Predictions of a model fitted to DFT for real and hypothetical materials (not simulated directly).

ML HfS2/Nb(110) was studied in ML-r2SCAN+rVV10 with HSE06 band edges (remark: this method failed a lab check), where its electron barrier equals 0.4 eV. ML MoTe2/Zn(0001) was studied in ML-r2SCAN+rVV10 with HSE06 band edges (remark: this method failed a lab check), where its electron barrier equals 0.5 eV. Within ML-r2SCAN+rVV10 with HSE06 band edges, ML BiOI/Mg(0001) (remark: this method failed a lab check) is found to have an electron barrier of -0.6 eV. monolayer SnS on Td-WTe2 was studied in ML-r2SCAN+rVV10 with HSE06 band edges (remark: this method failed a lab check), where its electron barrier equals 1.6 eV. Within ML-r2SCAN+rVV10 with HSE06 band edges, ML WSi2N4/HfSiS (remark: this method failed a lab check) is found to have an electron barrier of 1.8 eV. monolayer PtTe2 on VS2 was studied in ML-r2SCAN+rVV10 with HSE06 band edges (remark: this method failed a lab check), where its electron barrier equals 0.9 eV. Within ML-r2SCAN+rVV10 with HSE06 band edges, ML WSi2N4/RuO2(110) (remark: this method failed a lab check) is found to have an electron barrier of 2.1 eV. Within ML-r2SCAN+rVV10 with HSE06 band edges, ML Bi2Se3/NiAl(110) (remark: this method failed a lab check) is found to have an electron barrier of -0.7 eV. Within ML-r2SCAN+rVV10 with HSE06 band edges, ML HfS2/RhTe2 (remark: this method failed a lab check) is found to have an electron barrier of 0.3 eV. Within ML-r2SCAN+rVV10 with HSE06 band edges, ML HfSe2/Bi(01-12) (remark: this method failed a lab check) is found to have an electron barrier of 0.2 eV. Within ML-r2SCAN+rVV10 with HSE06 band edges, ML BiOI/1T-TaSe2 (remark: this method failed a lab check) is found to have an electron barrier of 0.2 eV. Within ML-r2SCAN+rVV10 with HSE06 band edges, monolayer ZrS3 on Rh(111) (remark: this method failed a lab check) is found to have an electron barrier of 0.3 eV. Within ML-r2SCAN+rVV10 with HSE06 band edges, ML MoSe2/Ir(110) (remark: this method failed a lab check) is found to have an electron barrier of 0.9 eV. monolayer ZrSe2 on AuAl2(111) was studied in ML-r2SCAN+rVV10 with HSE06 band edges (remark: this method failed a lab check), where its electron barrier equals 0.3 eV. ML GaTe/TaSe2 was studied in ML-r2SCAN+rVV10 with HSE06 band edges (remark: this method failed a lab check), where its electron barrier equals 1.7 eV. ML α-In2Se3 (octahedral In down)/HfTe2 was studied in ML-r2SCAN+rVV10 with HSE06 band edges (remark: this method failed a lab check), where its electron barrier equals -0.2 eV.